Estimated by a model fitted to DFT

surrogate r²SCAN+rVV10 run on tetragonal Mo₂B(001)/tetragonal SrMoO₄(001) (remark: this method failed a lab check: work of separation) finished: work of separation = 1.75 J/m²
surrogate r²SCAN+rVV10 run on La(111) deposited on WO₂(111) (remark: this method has passed no lab check, and failed one on pairs that react) finished: work of separation = 2.19 J/m²
surrogate r²SCAN+rVV10 run on cubic TiN(100)/rhombohedral Ba₂PCl(101̄4) (remark: this method failed a lab check: work of separation) finished: work of separation = 0.68 J/m²
surrogate r²SCAN+rVV10 run on Cr(110) on C-ended Ti3AlC(001) (antiperovskite structure) (remark: this method has passed no lab check, and failed one on pairs that react) finished: work of separation = 3.64 J/m²
surrogate r²SCAN+rVV10 run on cubic NiAl(110)/tetragonal Sr₃Ti₂O₇(001) (remark: this method failed a lab check: work of separation) finished: work of separation = 1.03 J/m²
surrogate r²SCAN+rVV10 run on CuPd(110) deposited on Sr-ended SrSnO₃(010) (remark: this method failed a lab check: a work of adhesion's change between two substrates) finished: work of separation = 1 J/m²
surrogate r²SCAN+rVV10 run on orthorhombic Ir₂Si(001)/cubic K(100) finished: work of separation = 1.46 J/m²
surrogate r²SCAN+rVV10 run on I-4 ZnAl2Te4(100) on P4/nmm LaOCl(001) finished: work of separation = 0.18 J/m²